These calculated values have been blurred a little, so none is exact.

In the case of the interface of CdTe$_{0.375}$S$_{0.625}$ with Zn$_{0.5}$Cd$_{0.5}$S$_{0.125}$Se$_{0.125}$Te$_{0.75}$, coherently strained to (001)-oriented ZnTe, the hole barrier from the first layer into the second from approximate HSE06 + SOC is -0.36 eV.
The entry for Ba$_{2}$ZnN$_{2}$ (001) [I4/mmm] on a FeSe$_{2}$ (101) [Pnnm] substrate records the approximate r2SCAN+rVV10 with HSE06 band edges conduction offset (film less substrate) as about 0.0 eV.
Approximate DFT-HSE06 predicts the binding energy (positive if they attract) (Mo_In(+1) + Zr_In(+1) → Mo_In–Zr_In(+2)) for Mo incorporated on the In sublattice complexed with Zr incorporated on the In sublattice in cubic In$_{2}$O$_{3}$ to be about -0.71 eV.
This section concerns O incorporated on the N sublattice in β-Si$_{3}$N$_{4}$ (P6$_{3}$/m, No. 176) (remark: the host may rearrange around O_N(-3); some electrons of O_N(-3) may be the host's own), whose metastable transition level above valence band (-2/-3) in approximate DFT-HSE06 is 4.6 eV.
The predicted binding energy (positive if they attract) (C_O(-2) + Sr_Hf(-2) → C_O–Sr_Hf(-4)) for C incorporated on the O sublattice complexed with Sr incorporated on the Hf sublattice in polar orthorhombic HfO$_{2}$ (Pca2$_{1}$, No. 29), using approximate DFT-r2SCAN, is -1.85 eV.
Approximate DFT-HSE06 | Be incorporated on the Si sublattice complexed with Cl incorporated on the C sublattice in 4H-SiC | transition level below conduction band (0/-1) | about 0.42 eV
